| Formula | Space group | Functional | Remark | Result |
|---|---|---|---|---|
| Ni₄YNd | #38 | ML-r²SCAN | - | G 40.2 GPa |
| NaNbO3/CaSnO3 on LaAlO3(001) | - | an ML model of a dielectric-dependent hybrid with spin–orbit coupling | this method failed a lab check | valence band offset of NaNbO₃ with respect to CaSnO₃ 0.56 eV |
| orthorhombic inverse perovskite Ca₃SiO | #62 | ML-r²SCAN+rVV10 | - | direction-averaged phonon thermal conductivity of the isotopically pure crystal at 300 K from the Boltzmann transport equation with r2SCAN 4.0 W/(m K) |
| (0001) SnMnCr₃V surface | #156 | ML-RPBE | - | HCOO adsorption energy (RPBE) -2.04 eV |
| Cu (001) in contact with Ru-terminated RuSi (111) | - | ML-r²SCAN+rVV10 | this method failed a lab check | work of interfacial separation per unit area 3.16 J/m² |
| (101̄2) RhIr₃ surface | #194 | ML-r²SCAN | - | r2SCAN-calculated adsorption energy E_ads for CO -2.28 eV |
| Pd2InSb3 | P-3m1 | ML-r²SCAN+rVV10 | - | K0 86 GPa |
| NbZrCN | #129 | ML-r²SCAN | - | resistivity ρ at 300 K 34.0 μΩ·cm |